According to ML-r2SCAN with hybrid band edges, the GaN–a-AlDyN$_{2}$ interface (remark: a learned potential made the glass; this method failed a lab check; 4f levels left out) has an electron barrier of 0.52 eV.

At the ML-DFT-r2SCAN level, crystalline IrW on amorphous SiO2 (remark: a learned potential made the glass; this method failed a lab check) shows an effective work function of 4.70 eV.

According to ML-DFT-r2SCAN, orthorhombic MgTe$_{2}$O$_{5}$ (100) (space group Pbcn) has an ionization energy of 5.70 eV.

According to ML-r2SCAN+rVV10, monoclinic Hg$_{2}$Ge$_{2}$As$_{3}$F (space group C2) (temp. 300 K) has an isotopically pure lattice thermal conductivity of 1.03 W/(m K).

At the ML-DFT-r2SCAN level, amorphous SiO2/HfO2 with an oxide layer of 75% Ce and 25% U (remark: a learned potential made the glass; this method failed a lab check; the HfO2 is largely crystalline) shows a threshold shift of -0.432 V.

According to ML-DFT-r2SCAN, the (203) surface of Ti2NbN3 (space group Pnma) has a work function of 2.85 eV.

According to ML-r2SCAN+rVV10, TlYGeCl6 (space group P312) has a hole mass of 2.39 m_e.

At the ML-r2SCAN with HSE06's shift level, amorphous hafnium-yttrium-lanthanum alloy (56 at.% Hf, 36 at.% Y and 8 at.% La) (remark: a learned potential made the glass; this method failed a lab check) shows a predicted Tauc gap of 2.39 eV.

At the ML-r2SCAN+rVV10 level, orthorhombic Mg$_{2}$Li$_{4}$CsB$_{2}$ (201) (space group Cmc2$_{1}$) shows a work function of 2.54 eV.

At the ML-HSE06 + spin-orbit coupling level, the Zn$_{0.875}$Cd$_{0.0625}$Mg$_{0.0625}$S/Al$_{0.0625}$Ga$_{0.9375}$P heterojunction on InAs(001) (remark: this method failed a lab check) shows a hole barrier from the first layer into the second of -0.96 eV.

At the ML-r2SCAN with HSE06 band edges level, interstitial Ca in Ca2Ti7O16 (space group R-3) (in the growth that favours it most) (remark: further charges may be stable) shows a formation energy with Fermi level in mid gap of 1.63 eV.

According to ML-r2SCAN+rVV10, TlGe3SbTe5 (space group R3m) has a predicted band gap of 0.53 eV.